Output of a DFT surrogate for known or invented materials (not simulated directly).

compound	symmetry	system	theory	remark	result
WCo₂FeAl₄	#164	-	ML-r2SCAN	-	predicted band gap 0.0 eV
Ga₂Rh₈V	#143	-	ML-r2SCAN	-	phonon-limited resistivity at 300 K 57 μΩ cm
Ga₂Ca₃O₆	#1	-	ML-r2SCAN	-	energy of formation -2.7 eV/atom
CaMg3Ti4O12	P-1	-	ML-r2SCAN	without LO-TO splitting	top optical phonon 775 cm-1
GaIr₂Ca₂Si	#99	-	ML-r2SCAN	-	plasma frequency 3.4 eV
interface between Hf₀.₉Si₀.₁O₂ and GaN	-	-	ML-r2SCAN with hybrid band edges	a learned potential made the glass; this method failed a lab check	electron barrier 2.1 eV
Mg₂Y/Si(110) interface	-	-	ML-r2SCAN with HSE06 band edges	this method failed a lab check	electron barrier 0.4 eV
NiYSi₃	#65	-	ML-r2SCAN, quasi-harmonic to first order	-	mean linear thermal expansion at 300 K by r2SCAN 9 10⁻⁶/K
nickel iodate (Ni(IO₃)₂)	#205	-	ML-HSE06	-	electronic permittivity 3.6
Tb3Si2O6Br5	Fmm2	-	ML-HSE06	4f levels left out	predicted band gap 5.4 eV
V4SiBa2	P213	(201) surface	ML-r2SCAN	-	work function 2.6 eV
HgTm₂ (012)	#62	-	ML-r2SCAN+rVV10	-	work function 3.5 eV
barium fluorochloride (BaClF)	#62	(201) facet	ML-r2SCAN+rVV10	-	surface energy 0.5 J/m2
SnAlTlSe₄ (110)	#82	-	ML-r2SCAN+rVV10	-	surface energy 0.4 J/m2
TcCsLiCl₆	#163	-	ML-r2SCAN+rVV10	-	hole mass 14 m_e
Sn₅Sr₃	#63	-	ML-r2SCAN	-	predicted band gap 0.0 eV
V₇GePd₂C (011̄2)	#164	-	ML-PBEsol	-	surface energy 2.6 J/m2
WDy₂Ra₂O₈	#119	-	ML-HSE06	4f levels left out	predicted band gap 4.2 eV
C₅H₅BrCuIN₂	#14	bromine on the nitrogen site	ML-HSE06	further charges may be stable	transition level above valence band (+1/0) 0.3 eV
Te₀.₅La₀.₃₇Zr₀.₁₃O₁.₈₁ glass	-	-	ML-r2SCAN+rVV10	a learned potential made the glass	formation energy -2.4 eV/atom
Sn₇Na₁₂Cs₆Ge₃S₂₆	#31	-	ML-HSE06	-	electronic permittivity 4.0
SbP₂	#12	-	ML-r2SCAN+rVV10	-	bulk modulus 28 GPa
hexagonal ZnO(112̄0) deposited on tetragonal CuGaSe₂(110)	-	-	ML-r2SCAN+rVV10 with HSE06 band edges	-	valence offset (film less substrate) -1.8 eV
MnFe₁₄CoO₁₆	#47	-	ML-HSE06	-	predicted band gap 1.9 eV
germanium monosulfide (GeS)	#87	-	ML-HSE06	-	predicted band gap 1.7 eV
monolayer SnS contacted by Cu(110)	-	-	ML-r2SCAN+rVV10 with HSE06 band edges	this method failed a lab check	electron barrier 0.7 eV
YGe/O-terminated diamond(110) interface	-	-	ML-r2SCAN	-	interface energy -3.6 J/m²
FeCr₂Ta₃	#123	-	ML-r2SCAN	-	shear modulus 85 GPa
GaK₃O₃ (011)	#14	-	ML-r2SCAN	-	surface energy 0.5 J/m2
CePrF6	P321	-	ML-r2SCAN	-	energy of formation -3.9 eV/atom
Fm-3m Cu(110) on R-3 ZnPtF6(12-32)	-	-	ML-r2SCAN+rVV10	this method failed a lab check	work of separation 1.4 J/m²
Mo₂Cu₂Co₁₀Zr₁₃	#216	-	ML-r2SCAN	-	predicted band gap 0.0 eV